ML-r2SCAN+rVV10 with HSE06 band edges gives the point defect Nb_W in ordered W0.5Mo0.5S2 (#164) (remark: further charges may be stable) an ε(0/−) − Ev of 0.1 eV.
ML-HSE gives the point defect N_O in CsRa2Ca4B5O14 (#38) (remark: further charges may be stable) an ε(0/−) − Ev of 2.4 eV.
ML-HSE gives Pd on Mg's site in MgCd4S5 (I-4) (remark: further charges may be stable) an ε(0/−) − Ev of 1.9 eV.
ML-DD-RSH-CAM predicts that the point defect V_S in S (#152) (remark: further charges may be stable) has an ε(0/−) − Ev of 2.3 eV.
ML-HSE predicts that the point defect In_Cd in CsHoCdTe3 (#63) (remark: further charges may be stable; 4f levels left out) has an ε(0/−) − Ev of 1.5 eV.
ML-r2SCAN+rVV10 with HSE06 band edges gives the point defect V_Co in YBiCo2Se5 (#5) (remark: further charges may be stable) an ε(0/−) − Ev of 0.4 eV.
ML-HSE predicts that the point defect Nb_Hf in Hf3GeO8 (#121) (remark: further charges may be stable) has an ε(0/−) − Ev of 4.5 eV.
ML-HSE gives Hf on Al's site in Ti4AlAgO9 (P-4) (remark: further charges may be stable) an ε(0/−) − Ev of 1.9 eV.
ML-r2SCAN with HSE06 band edges gives the point defect F_i in AgAuF4 (#140) (remark: further charges may be stable) an ε(0/−) − Ev of 1.2 eV.
ML-r2SCAN+rVV10 with HSE06 band edges gives the point defect V_Sb in BiSbS3 (#160) (remark: further charges may be stable) an ε(0/−) − Ev of 0.1 eV.
ML-HSE predicts that Li on Sr's site in Sr(NO3)2 (Pa-3) (remark: further charges may be stable) has an ε(0/−) − Ev of 1.2 eV.
ML-HSE gives N on Se's site in RhPSe (P213) (remark: further charges may be stable) an ε(0/−) − Ev of 0.4 eV.
ML-HSE gives the point defect N_O in Pb3GeO5 (#4) (remark: further charges may be stable) an ε(0/−) − Ev of 0.9 eV.
ML-r2SCAN with HSE06 band edges gives the point defect Hf_Sn in Ta2RuPtSn2 (#122) (remark: further charges may be stable) an ε(0/−) − Ev of 1.3 eV.
ML-r2SCAN with HSE06 band edges predicts that the point defect As_Se in Ta2Pt3Se8 (#55) (remark: further charges may be stable) has an ε(0/−) − Ev of 0.4 eV.
ML-r2SCAN with HSE06 band edges gives the point defect Fe_Ga in Ag2GaAlS4 (#82) (remark: further charges may be stable) an ε(0/−) − Ev of 1.7 eV.
ML-HSE gives Al on Sn's site in RaSr4NiSn3 (Pnma) (remark: further charges may be stable) an ε(0/−) − Ev of 0.3 eV.
ML-HSE predicts that the point defect Li_Zn in wurtzite-kesterite Ag2ZnSiS4 (remark: further charges may be stable) has an ε(0/−) − Ev of 0.1 eV.
ML-HSE gives the point defect B_O in Zr2WO4(PO4)2 (#60) (remark: further charges may be stable) an ε(0/−) − Ev of 3.7 eV.
ML-r2SCAN with HSE06 band edges predicts that Li on Cd's site in HgCdO2 (R-3m) (remark: further charges may be stable) has an ε(0/−) − Ev of 0.3 eV.
ML-DD-RSH-CAM gives the point defect Zn_In in ordered InAs0.875P0.125 (#216) (remark: further charges may be stable) an ε(0/−) − Ev of 0.0 eV.
ML-r2SCAN with HSE06 band edges gives interstitial O in Cs4PbO4 (P-1) (remark: further charges may be stable) an ε(0/−) − Ev of 2.0 eV.
ML-HSE predicts that the point defect As_Se in RuPSe (#14) (remark: further charges may be stable) has an ε(0/−) − Ev of 0.1 eV.
ML-HSE gives the point defect Cs_Ag in CsAgTe2 (#12) (remark: further charges may be stable) an ε(0/−) − Ev of 0.8 eV.